{"compound": "SrFeAg5Sn4Sb2", "space_group": "C2/m", "method": "ML-DFT-r2SCAN", "ΔHf (incl. SOC) [eV atom⁻¹]": -0.1}
{"compound": "Mg2Mn3O8", "space_group": "Pmn21, no. 31", "method": "ML-r2SCAN+U", "mh* (DOS) [m0]": 8}
{"compound": "PrPTe", "space_group": "P4/nmm, no. 129", "method": "ML-r2SCAN+rVV10", "ε2 at 5 eV excluding the intraband (Drude) term": 11}
{"compound": "Rb2TeSe3", "space_group": "Pnma, no. 62", "system": "calculated at 300 K", "method": "ML-r2SCAN+rVV10", "median relaxation time τ of the heat carriers [ps]": 6}